crystal; space group; case; functional; remark; result
Hf7SiO16; P-4m2; -; ML-r²SCAN; -; formation energy -3.66 eV/atom
Nb6VGa4FeRu4; I4/m; -; ML-r²SCAN; -; ωp 2.44 eV
Ti2GeSi3; C2; -; ML-r²SCAN; -; predicted energy gap 0.00 eV
antifluorite Na2Te(111)/cubic PbS(111) interface; -; -; ML-r²SCAN+rVV10; this method failed a lab check; W_sep 0.54 J/m²
SrMgHf2S6; C2/m; La on Sr's site, in the growth that favours it most; ML-r²SCAN with HSE06 band edges; further charges may be stable; energy of defect formation with the Fermi level at the gap centre -0.74 eV
MgIn4Sn; P-3m1; -; ML-r²SCAN; -; compression modulus 42.3 GPa
Hf2Cd; P63/mmc; (10-13) surface; ML-r²SCAN+rVV10; -; E_vac − EF 3.96 eV
Ti7Al45; C2/m; neutral missing Ti atom (VTi), Ti-rich; ML-r²SCAN; -; formation energy E_f 1.90 eV
brannerite CeTi2O6; -; -; ML-r²SCANh; -; static k value 41.7
a-Mg15Se85 (at.%); -; -; ML-r²SCAN+rVV10; a learned potential made the glass; formation energy -0.20 eV/atom
Hf15TaO32; I222; -; ML-r²SCAN; -; formation energy -3.74 eV/atom
amorphous Ti89Zr8Cu3 alloy (at.%); -; -; ML-r²SCAN; a learned potential made the glass; formation energy 0.12 eV/atom
a-Y20Te53Se27 (at.%); -; -; ML-r²SCAN+rVV10; a learned potential made the glass; volumetric mass density 5.40 g/cc
a-(P2O5)0.399(ZnO)0.378(WO3)0.224; -; -; ML-r²SCAN with HSE06's shift; "a learned potential made the glass; this method failed a lab check"; predicted Tauc bandgap Eg 4.63 eV
Ti2AlC on AlN(10-10); -; -; ML-r²SCAN; -; interface energy per unit area 0.85 J/m²
ScRu on AlP(001); -; -; ML-r²SCAN with HSE06 band edges; this method failed a lab check; electron barrier height 0.41 eV
BaLa2ZnO5; I4/mcm; -; ML-HSE06; -; predicted energy gap 4.68 eV
amorphous Si43Mg31Ta17Al9 oxide; -; -; ML-r²SCAN; a learned potential made the glass; formation energy -2.95 eV/atom
BaAgSF; P4/nmm; neutral Ag vacancy, Ag-rich; ML-r²SCAN; -; formation energy E_f 0.85 eV
BaYCuGaO3Se; P4/nmm; -; ML-HSE06+D3; -; predicted energy gap 0.15 eV
Cs2Ca6Si4Ge; Pc; at 300 kelvin; ML-r²SCAN; -; monoisotopic lattice thermal conductivity 0.90 W/m·K
CaMnGe; P-62m; -; ML-r²SCAN; -; compression modulus 59 GPa
Ga0.3125In0.6875As/In0.5625Al0.4375As0.5Sb0.5 on In0.6875Ga0.3125As(001); -; -; ML-HSE06 + SOC; this method failed a lab check; conduction band offset of In0.5625Al0.4375As0.5Sb0.5 with respect to In0.6875Ga0.3125As 0.81 eV
SnSe; Fm-3m; Sn_Se–Se_Sn double antisite, charge: 0; ML-r²SCAN+rVV10; -; formation energy of a close antisite pair 2.16 eV